* Mo7H5Cl2FP2O3 (space group P-1, triclinic): ML-r2SCAN with spin–orbit coupling spin splitting ΔE_VB 0.0 meV
* SrSnSe2 (space group Pmc21, orthorhombic): ML-r2SCAN+rVV10 E_coh (SOC) 4.0 eV/atom
* Rb2Co(SeO3)2 (space group C2/m, monoclinic): ML-r2SCAN+U and HSE06 index of refraction (n) 1.7
* TiV2Ni (space group P4mm, tetragonal): ML-r²SCAN unscreened intraband plasma energy 3.4 eV